Estimated by a model fitted to DFT

| Compound | Theory | Remark | Work of separation [J/m2] |
|---|---|---|---|
| CoSi2 (111) on top of Tb (10-11) | estimated r2SCAN+rVV10 | - | 3.6 |
| IrSi (010) on top of NdCd (111) | estimated r2SCAN+rVV10 | - | 3.1 |
| ZrRh3 (110) on top of YCrO3 (001) | estimated r2SCAN+rVV10 | this method failed a lab check: work of separation | 2.6 |
| FeNi3 (111) on top of CaCN2 (11-20) | estimated r2SCAN+rVV10 | this method failed a lab check: work of separation | 0.9 |
| cubic La (100) on top of GaAs (110) | estimated r2SCAN+rVV10 | this method failed a lab check: work of separation | 2.1 |
| AuSn (10-10) on top of LaCd (100) | estimated r2SCAN+rVV10 | - | 2.4 |
| TiGe2 (111) on top of MoSi2 (110) | estimated r2SCAN+rVV10 | - | 2.3 |
| Mo (100) on top of RbLaO2 (0001) | estimated r2SCAN+rVV10 | this method failed a lab check: work of separation | 0.3 |
| Pd3Sn (100) on top of PaOBr3 (10-1) | estimated r2SCAN+rVV10 | this method failed a lab check: work of separation | 0.7 |
| RuAl(110) on BaSO4(100) (baryte structure) | estimated r2SCAN+rVV10 | this method failed a lab check: a work of adhesion's change between two substrates | 0.6 |
| cubic La (111) on top of Zr (10-10) | estimated r2SCAN+rVV10 | - | 2.6 |
| Pm-3m HfIr3(111) on P-3m1 Hf2N2S(0001) | estimated r2SCAN+rVV10 | this method failed a lab check: work of separation | 2.7 |
| Ta (110) on top of RuB2 (210) | estimated r2SCAN+rVV10 | this method has passed no lab check, and failed one on pairs that react | 5 |
| Pnma TlAgTe(001) on P21/m TiS3(001) | estimated r2SCAN+rVV10 | - | 0.3 |
| Rh(001) on HfSi(111) (FeB structure) | estimated r2SCAN+rVV10 | this method has passed no lab check, and failed one on pairs that react | 5.1 |
| Pm-3m SrTiO3(100) on P4/nmm WO3(001) | estimated r2SCAN+rVV10 | - | 0.6 |
| Ce2N2Se (01-11) on top of MgSiN2 (100) | estimated r2SCAN+rVV10 | - | 1.4 |
| Pm-3n W(111) on Fm-3m Ni(111) | estimated r2SCAN+rVV10 | - | 4.9 |
| Ta2Te3 (20-1) on top of TbMg (111) | estimated r2SCAN+rVV10 | - | 1.7 |
| P63/mmc Be(0001) on Pm-3m TiRe(111) | estimated r2SCAN+rVV10 | - | 4.7 |
| tetragonal MoO2 (100) on top of MoP2 (010) | estimated r2SCAN+rVV10 | - | 1.4 |
| Pm-3m CoAl(100) on F-43m InSb(100) | estimated r2SCAN+rVV10 | this method failed a lab check: work of separation | 3.6 |
| AlTi4N3 (0001) on top of Tl (10-11) | estimated r2SCAN+rVV10 | - | 2.5 |
| ScSi (010) on top of Ag (100) | estimated r2SCAN+rVV10 | - | 1.9 |
| BaNb4O6 (100) on top of Cu3Au (100) | estimated r2SCAN+rVV10 | - | 2.4 |
| SrNbO3 (100) on top of Mg (0001) | estimated r2SCAN+rVV10 | - | 1.1 |
| YIr2 (111) on top of TmMg (100) | estimated r2SCAN+rVV10 | - | 3.5 |
| Ni (001) on top of NbB (111) | estimated r2SCAN+rVV10 | this method has passed no lab check, and failed one on pairs that react | 4.6 |
| Pmmn RuB2(110) on Pm-3m ScPd3(100) | estimated r2SCAN+rVV10 | - | 3.8 |
| I4/mmm Sr4As2O(001) on Pm-3m Ca3PN(100) | estimated r2SCAN+rVV10 | - | 0.9 |
| Ni3Si (111) on top of BaF2 (111) | estimated r2SCAN+rVV10 | this method failed a lab check: work of separation | 0.6 |
| Lu (0001) on top of PbS (100) | estimated r2SCAN+rVV10 | this method failed a lab check: work of separation | 2.6 |